MoCoAl [F-43m] | ML-r2SCAN | G 102 GPa